Estimates for ideal, clean interfaces

Fm-3m Au(100) on Pa-3 PtP2(100) by ML-estimated r²SCAN+rVV10 (remark: this method failed a lab check: work of separation) -> work per unit area to separate the interface into two free surfaces 2.3 J/m²
HfSi2 (101) (C49 type)–Ir (001) interface by ML-estimated r²SCAN+rVV10 (remark: this method has passed no lab check, and failed one on pairs that react) -> reversible work per unit area to separate the interface into two free surfaces 5.1 J/m²